Machine-learning estimates, not calculations

wurtzite AlN in P63mc, Mg on Al's site next to Re on Al's site / ML-estimated HSE / E_b (neutral defects, energy released on pairing) 3.29 eV
baddeleyite-type HfO₂, beryllium on the hafnium site next to an interstitial copper atom / estimated HSE (remark: shallow levels aren't counted) / trap level E_t − E_v (+/0) 1.28 eV
4H-SiC in P63mc, Mg on Si's site next to interstitial F / ML-estimated HSE / E_b (Mg_Si[0] + Fᵢ[+] → (Mg_Si–Fᵢ)[+], energy released on pairing) 1.86 eV
Si₃N₄ in P6₃/m, hexagonal, antimony interstitial migration, β-phase, net charge 0 / ML-predicted r²SCAN / migration barrier 0.24 eV
diamond cubic Si, substitutional antimony impurity next to an interstitial sodium atom / ML-predicted HSE / E_b (neutral defects, energy released on pairing) -0.05 eV
alpha-Al₂O₃, bromine on the oxygen site next to an interstitial lithium atom / ML-predicted HSE (remark: shallow levels aren't counted) / trap level E_t − E_v (2+/0) 6.78 eV
anatase TiO₂ in I4₁/amd, tetragonal, iodine on the oxygen site next to niobium on the titanium site / ML-HSE / E_b (I_O[5+] + Nb_Ti[+] + h⁺ → (I_O–Nb_Ti)[7+], energy released on pairing) -0.56 eV
rock-salt MgO, nitrogen on the oxygen site next to an interstitial chlorine atom / estimated HSE / E_b (E_F at the CBM, energy released on pairing) -0.12 eV
alpha-GaN, arsenic on the nitrogen site next to tellurium on the nitrogen site / ML-HSE / E_b (As_N[+] + Te_N[+] → (As_N–Te_N)[2+], energy released on pairing) 0.21 eV
zinc-blende GaAs, molybdenum on the gallium site next to silicon on the arsenic site / estimated HSE / E_b (neutral defects, energy released on pairing) 1.33 eV
α-quartz SiO₂, aluminum on the silicon site next to copper on the silicon site / ML-predicted HSE (remark: shallow levels aren't counted) / trap level E_t − E_v (-/2-) 2.76 eV
HfSiO₄ in I4₁/amd, tetragonal, molybdenum interstitial migration, zircon-type, singly positive / ML-HSE / migration barrier 0.89 eV
C in Fd-3m, interstitial Fe next to interstitial N / ML-predicted HSE / E_b (E_F at midgap, energy released on pairing) 3 eV
Sc₂O₃ in Ia3̄, cubic, lanthanum interstitial migration, bixbyite, triply positive / ML-predicted HSE / migration barrier 2.31 eV
cubic BN, lanthanum on the boron site next to an interstitial chlorine atom / estimated HSE (remark: shallow levels aren't counted) / trap level E_t − E_v (2+/+) 0.13 eV
antiferrodistortive SrTiO₃, barium on the titanium site next to an interstitial chromium atom / ML-HSE (remark: shallow levels aren't counted) / trap level E_t − E_v (+/0) 1.7 eV
ZnS in F4̄3m, cubic, zinc-vacancy-assisted migration of zinc-site titanium, zinc-blende, net charge 0 / ML-predicted r²SCAN / migration barrier 1.52 eV
zinc-blende ZnSe in F4̄3m, cubic, indium on the zinc site next to tungsten on the zinc site / surrogate HSE / E_b (neutral defects, energy released on pairing) 0.54 eV
diamond-cubic Ge in Fd-3m, Zr on Ge's site next to interstitial C / surrogate HSE / E_b (Zr_Ge[0] + Cᵢ[+] → (Zr_Ge–Cᵢ)[+], energy released on pairing) 0.66 eV
AlAs in F-43m, Cl migration by the vacancy mechanism, zinc-blende, on As's site, paired with a vacancy of As, charge +3 / ML-estimated r²SCAN / migration barrier 2.72 eV
ZB InP, aluminum on the indium site next to manganese on the indium site / surrogate HSE / E_b (E_F at the VBM, energy released on pairing) 0.02 eV
beta-Ga₂O₃, sulfur on the oxygen site next to an interstitial iron atom / ML-predicted HSE (remark: shallow levels aren't counted) / trap level E_t − E_v (+/0) 3.73 eV
wurtzite ZnO, carbon on the oxygen site next to sodium on the zinc site / ML-predicted HSE / E_b (neutral defects, energy released on pairing) 1.64 eV
argutite (GeO₂), carbon on the oxygen site next to an interstitial manganese atom / ML-HSE / E_b (C_O[4+] + Mnᵢ[3+] → (C_O–Mnᵢ)[7+], energy released on pairing) -2.02 eV